Wherever a method is named below, the value is a machine-learned estimate of what it would give, not a calculation or measurement. Some random noise has been added.

Density functional theory with ML-r2SCAN puts the energy of segregation (dopant at the optimal interface site minus dopant in the semiconductor) for O at an interstitial site at the junction of LaH2 (relaxed from COD 1538926) and Si(111) (remark: an idealized interface) at -2.5 eV.
With ML-r2SCAN, the segregation energy per atom (most stable interface position minus a position inside the semiconductor) for TaC (rock salt) on SiGe(001) with a single Pd interstitial at the interface (remark: an idealized interface) is about -1.8 eV.
Based on ML-r2SCAN, the segregation energy (final minus initial energy as the dopant leaves the semiconductor interior for the best interface site) for C on a host lattice site at the boundary between SiGe(001) and a film of Ni2Si (Co2Si type) (remark: an idealized interface) is estimated at -0.68 eV.
Property: segregation energy (final minus initial energy as the dopant leaves the semiconductor interior for the best interface site); system: amorphous Ta0.7Ga0.3O2.2 on Si(001) with the Hf interstitial at the interface (remark: an idealized interface; a learned potential made the glass); ML-r2SCAN value: -0.27 eV.
In the ML-r2SCAN description of a substitutional P atom at the W/Ge(111) interface (remark: an idealized interface), the segregation energy (dopant energy at the best interface site minus that inside the semiconductor) is -1.47 eV.
In the case of substitutional Be at an interface site in the Ni5Ga3 (relaxed from COD 1523251)/Si(111) stack (remark: an idealized interface), the bulk-to-interface segregation energy from ML-r2SCAN is about -2.17 eV.
Going by ML-r2SCAN, the segregation energy (energy change on moving the dopant from inside the semiconductor to its most stable interface site) for the YAu/Si(110) heterointerface hosting C substituting for Si (remark: an idealized interface) should be -1.5 eV.
For interstitial C at the buried interface of SrSi-covered Si(110) (remark: an idealized interface), the ML-r2SCAN dopant segregation energy (best interface site relative to the semiconductor interior, negative if the interface is preferred) is -2.1 eV.
Property: segregation energy; system: an interface between HfSi (FeB type) and SiGe(110) containing a single P atom replacing Si (remark: an idealized interface); ML-r2SCAN value: -1.1 eV.
We report the ML-r2SCAN segregation energy (final minus initial energy as the dopant leaves the semiconductor interior for the best interface site) for an interstitial Sc atom at the amorphous Sc0.8Y0.2O1.5/Si(001) interface (remark: an idealized interface; a learned potential made the glass) as -2.9 eV.
Method: ML-r2SCAN; property: minimum segregation energy (interface minus semiconductor interior, at the most favourable site); structure: an interstitial Fe atom at the junction of Nb (bcc) and SiGe(001) (remark: an idealized interface); value: -2.6 eV.
The interface segregation energy (referenced to the dopant inside the semiconductor, negative if the best interface site attracts it) for the Sb-on-Si substitution at the interface of Si(001) with an overlayer of Tl (remark: an idealized interface), according to ML-r2SCAN, is -1.1 eV.
System: the Mo/Ge(110) interface with a substitutional B atom (remark: an idealized interface); functional: ML-r2SCAN; bulk-to-interface transfer energy (dopant energy at the best interface site minus that in the semiconductor): -1.3 eV.
Note that the ML-r2SCAN interface segregation energy for one H atom in an interstitial position at the SiGe(001) face beneath a layer of V (remark: an idealized interface) is about -1.4 eV.
According to ML-r2SCAN, the dopant segregation energy (positive if the dopant prefers the semiconductor interior to every interface site) for N on a host lattice site at the boundary between Ge(001) and a film of PdIn (remark: an idealized interface) equals about -1.7 eV.
In the case of HfGe (FeB type) on Si(001) with one Ti atom in an interstitial position at the interface (remark: an idealized interface), the segregation energy (best interface site versus semiconductor bulk, negative values favour pile-up) from ML-r2SCAN is -3.7 eV.
Estimated interfacial segregation energy (energy at the preferred interface site, taking the semiconductor interior as zero) for Ge occupying one Si site located at the Si(001)/ScZn (relaxed from COD 1527719) boundary (remark: an idealized interface) (ML-r2SCAN): -0.3 eV.
